Estimates, from a fitted model

For each compound: ML-estimated band gap [electronvolts]; ML-estimated ΔH_f [eV/atom]; ML-estimated mean atomic volume [Å³/atom]; ML-estimated thermal conductivity λ [W/m·K]; ML-estimated melting temperature [K]
lead tin telluride PbSn6Te10: 0.26 -0.27 31.8 0.58 800
Na3GaB4S9: 3.07 -0.87 21.0 1.96 780
Zn2B4Pb9In2O20: 2.89 -1.72 14.41 1.09 1200
barium yttrium zirconium nitride BaYZr4N7: 2.13 -1.77 14.24 3.24 2400
lithium calcium europium hydride LiCa0.05Eu0.95H3: 1.55 -0.63 10.95 4.95 1000
Dy4Ti(SO)4: 0.96 -3.03 17.26 1.73 1900
manganese molybdenum sulfide Mn2Mo3S8: 1.21 -0.93 18.14 6.7 1400
neodymium gallium sulfide NdGaS3: 2.34 -1.67 21.4 1.29 1400